Neural-network predictions (not simulated directly):

crystal	symmetry	functional	reflectance at 450 nm [%]
intermetallic Tl4Au5In	P4/mmm	ML-DFT (r2SCAN)	70.9
intermetallic Sr3Ni2Sc3	Cmcm	ML-DFT (r2SCAN)	49.9
Ag5P4S	I4/m	ML-DFT (r2SCAN)	37.1
Ba3Rh2In4	P-6	ML-DFT (r2SCAN)	48.9
Ba2AlTe3O12	R-3m	ML-DFT (r2SCAN)	9.6
Ba3Al5In2Ge5	Imm2	ML-DFT (r2SCAN)	58.5
Ce3Ni4As4O2	I4/mmm	ML-DFT (r2SCAN)	36.5
Mn7In7Ni8Sb7Rh	Cmc21	ML-DFT (r2SCAN)	47.3
TaCrPt3	P4/mmm	ML-DFT (r2SCAN)	54.8
Sm3HfSb5 (samarium hafnium antimonide)	P63/mcm	ML-r2SCAN+rVV10	50.2
intermetallic Zr3CoPd2Al3	P-62m	ML-DFT (r2SCAN)	52.3
BaCaMnGe	Amm2	ML-DFT (r2SCAN)	42.5
CaAl2As2Cu2	I4cm	ML-DFT (r2SCAN)	44.1
ZrSc3Bi2Sb2	C2/m	ML-DFT (r2SCAN)	46.1
Rh2TaIn	P4/mmm	ML-DFT (r2SCAN)	49.7
Sc3HfSe5 (scandium hafnium selenide)	P63/mcm	ML-r2SCAN+rVV10	25.1
ZrTa2Ge4 (zirconium tantalum germanide)	I4/mmm	ML-DFT (r2SCAN)	49.8
Sr3GaV	Pmmn	ML-DFT (r2SCAN)	46.9
BaScMn2Se5 (barium scandium manganese selenide)	Pmm2	ML-r2SCAN+rVV10	30.7
Sc8CAs3Te3	R-3m	ML-DFT (r2SCAN)	35.0
intermetallic Be3Cu3Bi4Pd	C2/m	ML-DFT (r2SCAN)	57.6
La7Co2CuAg24Sn10	P1	ML-DFT (r2SCAN)	51.9
Ru5Ga	P-62m	ML-DFT (r2SCAN)	69.5
intermetallic ZrFeZnAl	F-43m	ML-DFT (r2SCAN)	48.6